Predictions of a model fitted to DFT for possibly hypothetical materials (not first-principles results)

Crystal  Space group  Theory  Direct absorption at 589 nm [per μm]
Sr3HfTh2BeP8  P1, No. 1  ML-r²SCAN shifted to the HSE06 gap  19.9
Mg14GaBiO16  Pmmm  ML-r²SCAN+U shifted to the HSE06 gap  0.2
SrNiB2O5  P1, No. 1  ML-r²SCAN+U shifted to the HSE06 gap  0.0
Cs10Mg3Si3Te14Se4  C2, No. 5  ML-r²SCAN+rVV10 shifted to the HSE06 gap  0.1
Ba(IO3)2  P-3, No. 147  ML-r²SCAN shifted to the HSE06 gap  0.0
K2NiP  Cmcm, No. 63  ML-r²SCAN+rVV10 shifted to the HSE06 gap  8.0
Sr2Pb(BO3)2  R-3m, No. 166  ML-r²SCAN+U shifted to the HSE06 gap  0.0
Rb2UTaO6  Fm-3m, No. 225  ML-r²SCAN+U shifted to the HSE06 gap  0.0
Ba3CdCa2S6  C2/m, No. 12  ML-r²SCAN+rVV10 shifted to the HSE06 gap  0.0
Cs2Na2IrO4  P21/c, No. 14  ML-r²SCAN shifted to the HSE06 gap  0.0
K3CuI2  Immm  ML-r²SCAN+rVV10 shifted to the HSE06 gap  0.0
C3H10CdCl3O  Pnma, No. 62  ML-r²SCAN+rVV10 shifted to the HSE06 gap  0.0